Surrogate-model predictions

At the surrogate hybrid DFT (HSE06) level, the F–vacancy complex (Fᵢ–V_C) in 4H-carborundum [P6₃mc] shows a binding energy (energy cost of separating the pair) for V_C⁺² + Fᵢ⁺¹ -> (V_C-Fᵢ)⁺³ of 1.88 eV.

According to ML-predicted hybrid DFT (HSE06), the Nb–F complex (Nb_Ga–F_N) in wurtzite gallium mononitride has a binding energy (energy cost of separating the pair) for F_N⁺² + Nb_Ga⁰ -> (F_N-Nb_Ga)⁺² of 0.51 eV.

According to ML-predicted hybrid DFT (HSE06), the Sr–P complex (Sr_Si–P_Si) in Si₂N₂O (disilicon dinitride oxide) [Cmc2₁] has a binding energy (energy cost of separating the pair) for Fermi energy at the conduction band edge of -1.42 eV.

According to ML-predicted hybrid DFT (HSE06), the N–Se complex (Nᵢ–Se_O) in quartz (silicon(IV) oxide) [P3₂21] has a binding energy (energy cost of separating the pair) for Se_O⁰ + Nᵢ⁺¹ -> (Se_O-Nᵢ)⁺¹ of 1.25 eV.